Surrogate-model predictions (not first-principles results).

When monoclinic Ni2Mn3O8 in C2/m, #12 is calculated with ML-r2SCAN+U, the phonon band centre is 416 cm-1.
When orthorhombic Dy7ZnCdTe7O24 in Pnma, #62 is calculated with ML-r2SCAN+U, the phonon band centre is 305 cm-1.
We ran ML-r2SCAN meta-GGA on orthorhombic Ba4AgAuS6 in P212121, #19 and found that its phonon band centre is 142 cm-1.
We ran ML-r2SCAN meta-GGA on orthorhombic Mn12Ni7Pt9 in Ama2, #40 and found that its phonon band centre is 169 cm-1.
When SrPbU2O8 in R-3m is calculated with ML-r2SCAN meta-GGA, the phonon band centre is 295 cm-1.
When orthorhombic cobalt indate in Imma, #74 is calculated with ML-r2SCAN+U, the phonon band centre is 320 cm-1.
We ran ML-r2SCAN meta-GGA on triclinic LuBi7Ti16O44 in P1, #1 and found that its phonon band centre is 354 cm-1.
We ran ML-r2SCAN meta-GGA on monoclinic Ta2BS3 in Cc, #9 and found that its phonon band centre is 306 cm-1.
When tetragonal Al4In2Hg3S12 in I-4, #82 is calculated with ML-r2SCAN+rVV10, the phonon band centre is 227 cm-1.
When hexagonal Ca5Nb3O12 in P-62m, #189 is calculated with ML-r2SCAN meta-GGA, the phonon band centre is 327 cm-1.
We ran ML-r2SCAN meta-GGA on tetragonal La3SbO3 in I422, #97 and found that its phonon band centre is 206 cm-1.
We ran ML-r2SCAN meta-GGA on chalcopyrite BeGeN2 and found that its phonon band centre is 549 cm-1.
When monoclinic Li2Mn3Se6 in C2/m, #12 is calculated with ML-r2SCAN meta-GGA, the phonon band centre is 155 cm-1.
We ran ML-r2SCAN meta-GGA on hexagonal SrGaGe in P63/mmc, #194 and found that its phonon band centre is 130 cm-1.
When rhombohedral Ge2SSe in R3m, #160 is calculated with ML-r2SCAN+rVV10, the phonon band centre is 155 cm-1.
We ran ML-r2SCAN+rVV10 on orthorhombic GeSSe in Immm, #71 and found that its phonon band centre is 194 cm-1.